Q: What does ML-HSE06 give for carbon replacing oxygen in LaCu<sub>3</sub>O<sub>6</sub> [P2<sub>1</sub>/m] (remark: further charges may be stable)?
A: The (0/+) thermodynamic transition level above the valence band edge is 1.39 eV.

Task: estimate the ML-r2SCAN with HSE06 band edges result for an oxygen interstitial in Sr<sub>3</sub>CaTi<sub>4</sub>O<sub>12</sub> [Pm] (remark: further charges may be stable).
Answer: acceptor ionization energy (−/0) 2.29 eV